Learned estimates of DFT results (not first-principles results).

Calculations on AlBPN [R3m, rhombohedral] (for T = 300 K) with ML-DFT (r2SCAN) yield a lattice thermal conductivity (c) of 111 W/(m K).
Calculations on VFeSbMoO10 [C2/c, monoclinic] (for T = 300 K) with ML-r²SCAN+rVV10 yield a lattice thermal conductivity (c) of 1.76 W/(m K).
With ML-DFT (r2SCAN), we obtain for LaBi3S6 [P2_1/m, monoclinic] (for T = 300 K) a lattice thermal conductivity (c) of 0.98 W/(m K).
With ML-r²SCAN+rVV10, we obtain for Mg5CaTe6 [C2/m, monoclinic] (for T = 300 K) a lattice thermal conductivity (c) of 2.58 W/(m K).
Calculations on LaErSiF10 [Fdd2, orthorhombic] (for T = 300 K) with ML-DFT (r2SCAN) yield a lattice thermal conductivity (c) of 1.13 W/(m K).
Calculations on Tl2MgP2O7 [C2/c, monoclinic] (for T = 300 K) with ML-DFT (r2SCAN) yield a lattice thermal conductivity (c) of 0.75 W/(m K).
With ML-r²SCAN+U, we obtain for Gd9Fe3SnPbO22 [Cmc2_1, orthorhombic] (for T = 300 K) a lattice thermal conductivity (c) of 3.33 W/(m K).
Calculations on K6Cu2Ag4Ge3Te12 [Fddd] (at 300 K) with ML-DFT (r2SCAN) yield a lattice thermal conductivity (c) of 0.338 W/(m K).
Calculations on YTiAlO5 [Pbam, orthorhombic] (for T = 300 K) with ML-r²SCAN+U yield a lattice thermal conductivity (c) of 8.2 W/(m K).
With ML-r²SCAN+U, we obtain for MnSe4(PO4)6 [R-3, rhombohedral] (for T = 300 K) a lattice thermal conductivity (c) of 1.50 W/(m K).
With ML-r²SCAN+U, we obtain for Cs2Zn6Mo5SeO24 [P6_3, hexagonal] (for T = 300 K) a lattice thermal conductivity (c) of 0.81 W/(m K).
With ML-r²SCAN+rVV10, we obtain for CaGeTe2 [Pm, monoclinic] (for T = 300 K) a lattice thermal conductivity (c) of 2.23 W/(m K).
Calculations on Ag5Ge3Te15C2 [P-31m, trigonal] (for T = 300 K) with ML-r²SCAN+rVV10 yield a lattice thermal conductivity (c) of 0.58 W/(m K).
Calculations on LaOF [P4/nmm, tetragonal] (for T = 300 K) with ML-DFT (r2SCAN) yield a lattice thermal conductivity (c) of 4.7 W/(m K).
Calculations on RbNd2AgS4 [Cmcm, orthorhombic] (for T = 300 K) with ML-DFT (r2SCAN) yield a lattice thermal conductivity (c) of 1.52 W/(m K).
With ML-DFT (r2SCAN), we obtain for Eu2ZrNpO8 [P1, triclinic] (for T = 300 K) a lattice thermal conductivity (c) of 4.1 W/(m K).
With ML-r²SCAN+rVV10, we obtain for Ba5CdTe6 [C2/m, monoclinic] (for T = 300 K) a lattice thermal conductivity (c) of 0.98 W/(m K).
With ML-r²SCAN+rVV10, we obtain for Ca6N2Te3 [I4/mmm, tetragonal] (for T = 300 K) a lattice thermal conductivity (c) of 2.37 W/(m K).
Calculations on CaCuGe2O6 [P2_1/c, monoclinic] (for T = 300 K) with ML-DFT (r2SCAN) yield a lattice thermal conductivity (c) of 3.9 W/(m K).
With ML-r²SCAN+rVV10, we obtain for Mg2CdTe3 [P4/n, tetragonal] (for T = 300 K) a lattice thermal conductivity (c) of 1.84 W/(m K).
Calculations on LiScHfS4 [R3c, rhombohedral] (for T = 300 K) with ML-DFT (r2SCAN) yield a lattice thermal conductivity (c) of 3.27 W/(m K).
Calculations on La3Mg2VS8 [R-3m, rhombohedral] (for T = 300 K) with ML-DFT (r2SCAN) yield a lattice thermal conductivity (c) of 3.05 W/(m K).
Calculations on Li2In2Cu2Te3As3 [Cc] (at 300 K) with ML-r²SCAN+rVV10 yield a lattice thermal conductivity (c) of 1.71 W/(m K).
With ML-DFT (r2SCAN), we obtain for Y10Mg3Al2N14 [P-42_1m, tetragonal] (for T = 300 K) a lattice thermal conductivity (c) of 4.9 W/(m K).